* Au₁₈Pt₃Sc₂Zr (P4/mmm, #123): ML-DFT-r2SCAN DOS at the Fermi level (SOC included) 0.419 per eV per atom
* GaMg₃Sc₂ (Fd-3m, #227): ML-DFT-r2SCAN absorptive part of the interband relative permittivity at 3 eV 11.4